Estimates, from a fitted model

For each compound: ML-estimated band gap [eV]; ML-estimated atomic volume Ω [Å³]; ML-estimated static dielectric constant ε_s; ML-estimated Debye temperature [kelvins]
Pb3As2S8 | 1.86, 24.7, 30, 176
Bi₁.₂As₁.₈S₂ | 0.88, 23.6, 72, 207
LiNb₀.₆₂Ta₀.₃₈O₃ | 3.95, 10.55, 42, 512
KFe₄Br₁₁ | 2.21, 28.9, 7.1, 138
DyCs₂As₂S₇ | 2.28, 29.2, 10, 178
GaAgSe₁.₄S₀.₆ (I4̄2d) | 2.03, 23.4, 9, 213
KSc₅Cd₄Se₁₂ | 1.59, 25.6, 15, 210
Rb2ZnSe2 | 3.39, 32.4, 7.8, 170